According to ML-r²SCAN, Dy3WO6(ScO3) (P6_3, hexagonal) has a static dielectric constant of 20. According to ML-r2SCAN+rVV10 with HSE06 band edges, Ho at the In position in CdInPS (R3m, rhombohedral) (in the growth regime where the defect forms most readily) (remark: further charges may be stable) has a formation energy with Fermi level in mid gap of 1.5 eV. According to ML-r²SCAN, Na5Tl4Ga6Si5Ir5 (P1, triclinic) has a shear modulus of 27 GPa. At the ML-r²SCAN level, Na4Be6Ge2Ru3Pt6 (P4/nmm, tetragonal) shows a mean linear thermal expansion at 300 K of 13 ppm/K. At the ML-r2SCAN+rVV10 level, a neutral O vacancy in Li2SrSiO4 (I-42m) (O-rich) shows a formation energy of 6.5 eV. According to ML-r2SCAN+rVV10 with HSE06 band edges, ZrRu(110) (Pm-3m) on top of MgO(100) (Fm-3m) (remark: this method failed a lab check) has an electron barrier of 2.6 eV. At the ML-r2SCAN with HSE06's shift level, (SnO2)0.52(GeO2)0.48 glass (remark: a learned potential made the glass; this method failed a lab check) shows an estimated Tauc gap of 2.8 eV. At the ML-HSE06 + spin-orbit coupling level, Ga0.5Al0.5N/In0.0625Al0.1875Ga0.75N on a (0001) ZnO substrate (remark: this method failed a lab check) shows an electron barrier from the first layer into the second of -0.5 eV. According to ML-r2SCAN with hybrid band edges, the interface between amorphous La0.5Mg0.5O0.91P0.23 and WS2 monolayer (remark: a learned potential made the glass; this method failed a lab check) has an electron barrier of 2.6 eV. At the ML-r²SCAN level, Sc3GaCIr (P-3m1, trigonal) shows a formation energy of -0.7 eV per atom. At the ML-HSE06 + spin-orbit coupling level, Al0.3125In0.6875Sb/Ga0.3125Al0.6875Sb on a (001) InP0.3125Sb0.6875 substrate (remark: this method failed a lab check) shows a hole barrier from the first layer into the second of 0.1 eV. At the ML-r²SCAN level, an amorphous SiO2/HfO2 gate stack with 10.9×10¹⁴ cations/cm² in its 50% Ca–50% Zr oxide dipole layer (remark: a learned potential made the glass; this method failed a lab check; the HfO2 is largely crystalline) shows a threshold shift of -0.49 V.